Crystal; Method; Remark; Vt shift [V]
amorphous SiO2–HfO2 dielectric stack incorporating a layer of Ge–Nb–O with cation fractions of 75% Ge and 25% Nb; ML-r2SCAN; "a learned potential made the glass; this method failed a lab check; the HfO2 is largely crystalline"; -0.105
amorphous SiO2–HfO2 dielectric stack incorporating a layer of Pa–Pb–O with cation fractions of 75% Pa and 25% Pb; ML-r2SCAN; "a learned potential made the glass; this method failed a lab check; the HfO2 is largely crystalline"; -0.320
amorphous SiO2–HfO2 dielectric stack incorporating a layer of Pm–Bi–O with cation fractions of 75% Pm and 25% Bi; ML-r2SCAN; "a learned potential made the glass; this method failed a lab check; the HfO2 is largely crystalline"; -0.636
amorphous SiO2/HfO2 with an oxide layer of 75% Sc and 25% Po; ML-r2SCAN; "a learned potential made the glass; this method failed a lab check; the HfO2 is largely crystalline"; -0.556
amorphous SiO2–HfO2 dielectric stack incorporating a layer of Ga–Sn–O with cation fractions of 50% Ga and 50% Sn; ML-r2SCAN; "a learned potential made the glass; this method failed a lab check; the HfO2 is largely crystalline"; 0.045
amorphous SiO2–HfO2 dielectric stack incorporating a layer of W–Ta–O with cation fractions of 75% W and 25% Ta; ML-r2SCAN; "a learned potential made the glass; this method failed a lab check; the HfO2 is largely crystalline"; -0.216
amorphous SiO2/HfO2 interface with 10.9×10¹⁴ cations per cm² (50% Sc, 50% Ta) added as an oxide layer; ML-r2SCAN; "a learned potential made the glass; this method failed a lab check; the HfO2 is largely crystalline"; -0.094
amorphous SiO2–HfO2 dielectric stack incorporating a layer of Ge–B–O with cation fractions of 75% Ge and 25% B; ML-r2SCAN; "a learned potential made the glass; this method failed a lab check; the HfO2 is largely crystalline"; -0.106
amorphous SiO2–HfO2 dielectric stack incorporating a layer of Dy–Ta–O with cation fractions of 50% Dy and 50% Ta; ML-r2SCAN; "a learned potential made the glass; this method failed a lab check; the HfO2 is largely crystalline"; -0.175
amorphous SiO2–HfO2 dielectric stack incorporating a layer of Hg–Mo–O with cation fractions of 50% Hg and 50% Mo; ML-r2SCAN; "a learned potential made the glass; this method failed a lab check; the HfO2 is largely crystalline"; -0.660
SnO_x-inserted amorphous SiO2/HfO2; ML-r2SCAN; "a learned potential made the glass; this method failed a lab check; the HfO2 is largely crystalline"; -0.016
amorphous SiO2–HfO2 dielectric stack incorporating a layer of Ho–Ba–O with cation fractions of 75% Ho and 25% Ba; ML-r2SCAN; "a learned potential made the glass; this method failed a lab check; the HfO2 is largely crystalline"; -0.663
amorphous SiO2/HfO2 with an oxide layer of 75% Sn and 25% Zr; ML-r2SCAN; "a learned potential made the glass; this method failed a lab check; the HfO2 is largely crystalline"; -0.057
amorphous SiO2–HfO2 dielectric stack incorporating a layer of C–Nb–O with cation fractions of 50% C and 50% Nb; ML-r2SCAN; "a learned potential made the glass; this method failed a lab check; the HfO2 is largely crystalline"; -0.351
amorphous SiO2/HfO2 with an oxide layer of 75% Th and 25% Ga; ML-r2SCAN; "a learned potential made the glass; this method failed a lab check; the HfO2 is largely crystalline"; -0.291
amorphous SiO2/HfO2 with an oxide layer of 75% Y and 25% Ge; ML-r2SCAN; "a learned potential made the glass; this method failed a lab check; the HfO2 is largely crystalline"; -0.306
amorphous SiO2/HfO2 with an oxide layer of 75% Ti and 25% Tb; ML-r2SCAN; "a learned potential made the glass; this method failed a lab check; the HfO2 is largely crystalline"; -0.130
amorphous SiO2–HfO2 dielectric stack incorporating a layer of Sr–Pm–O with cation fractions of 75% Sr and 25% Pm; ML-r2SCAN; "a learned potential made the glass; this method failed a lab check; the HfO2 is largely crystalline"; -1.038
amorphous SiO2–HfO2 dielectric stack incorporating a layer of Ba–In–O with cation fractions of 75% Ba and 25% In; ML-r2SCAN; "a learned potential made the glass; this method failed a lab check; the HfO2 is largely crystalline"; -1.149
amorphous SiO2–HfO2 dielectric stack incorporating a layer of B–Ra–O with cation fractions of 75% B and 25% Ra; ML-r2SCAN; "a learned potential made the glass; this method failed a lab check; the HfO2 is largely crystalline"; -0.689
amorphous SiO2–HfO2 dielectric stack incorporating a layer of Zr–Ag–O with cation fractions of 75% Zr and 25% Ag; ML-r2SCAN; "a learned potential made the glass; this method failed a lab check; the HfO2 is largely crystalline"; -0.425
amorphous SiO2/HfO2 with a dipole layer of Zr oxide (10.9×10¹⁴ cations/cm²); ML-r2SCAN; "a learned potential made the glass; this method failed a lab check; the HfO2 is largely crystalline"; -0.091
amorphous SiO2–HfO2 dielectric stack incorporating a layer of Eu–Sc–O with cation fractions of 50% Eu and 50% Sc; ML-r2SCAN; "a learned potential made the glass; this method failed a lab check; the HfO2 is largely crystalline"; -0.275
amorphous SiO2/HfO2 with an oxide layer of 75% Ba and 25% P; ML-r2SCAN; "a learned potential made the glass; this method failed a lab check; the HfO2 is largely crystalline"; -1.179